These calculated values have been blurred a little, so none is exact

crystal  symmetry  case  functional  remark  result
4H-SiC  P63mc  F on C's site next to Mg on Si's site  approximate HSE06  at or just beyond a band edge in HSE06  (2+/+) thermodynamic transition level above the valence band edge -0.07 eV
GaN  -  Zn incorporated on the Ga sublattice (Zn_Ga)  approximate HSE06  -  (0/-) thermodynamic transition level above the valence band edge -0.02 eV
Si  -  substitutional Se complexed with substitutional Sn (Se_Si–Sn_Si)  approximate HSE06  -  E_bind (energy released on pairing) for E_F at the VBM 0.51 eV
AlN  -  Be incorporated on the Al sublattice complexed with an Al monovacancy (Be_Al–V_Al)  approximate HSE06  Be_Al–v_Al(+2) can rearrange into a lower defect; the host may rearrange around Be_Al–v_Al(+2); Be_Al–v_Al can rearrange into a lower defect; v_Al can rearrange into a lower defect  E_bind (energy released on pairing) for (Be_Al-V_Al)^2+ from Be_Al^0 + V_Al^+ + h⁺ 2.21 eV
ZrSiO4  I41/amd  Si vacancy  approximate HSE06  the host may rearrange around v_Si(-1); v_Si can rearrange into a lower defect  (-/4-) thermodynamic transition level above the valence band edge 3.09 eV
bixbyite Y2O3  -  F incorporated on the O sublattice complexed with Si incorporated on the Y sublattice (F_O–Si_Y)  approximate HSE06  -  E_bind (energy released on pairing) for (F_O-Si_Y)^- from F_O^0 + Si_Y^- 1.63 eV
2H-WS2  P6_3/mmc, hexagonal  Re incorporated on the W sublattice complexed with a W monovacancy (Re_W–V_W)  approximate HSE06  -  (-/2-) thermodynamic transition level above the valence band edge 1.33 eV
A-La2O3  -  Si incorporated on the La sublattice complexed with a La monovacancy (Si_La–V_La)  approximate HSE06  the host may rearrange around Si_La–v_La(-4); Si_La–v_La(-4) may not be converged; Si_La–v_La can rearrange into a lower defect  (2-/4-) thermodynamic transition level above the valence band edge 5.35 eV
monoclinic ZrO2  P2_1/c, monoclinic  N incorporated on the O sublattice complexed with Sc incorporated on the Zr sublattice (N_O–Sc_Zr)  approximate HSE06  N_O–Sc_Zr(+4) may not be converged  E_bind (energy released on pairing) for (N_O-Sc_Zr)^4+ from N_O^5+ + Sc_Zr^- 1.37 eV
GaSb  F-43m  Hf migration by the interstitial mechanism, zinc-blende, charge +1, unpaired electrons: 3  approximate HSE06  If the spin changes on the way, to 1 unpaired electrons, the barrier in r2SCAN could be as low as 1.19 eV  E_m (3D) 1.54 eV
Ge  -  substitutional Al complexed with substitutional S (Al_Ge–S_Ge)  approximate HSE06  -  E_bind (energy released on pairing) for neutral pair from neutral constituents 1.66 eV
c-In2O3  -  N incorporated on the O sublattice complexed with an O monovacancy (N_O–V_O)  approximate HSE06  the host may rearrange around N_O–v_O(+6); N_O–v_O(+6) may not be converged  E_bind (energy released on pairing) for (N_O-V_O)^6+ from N_O^4+ + V_O^2+ -1.98 eV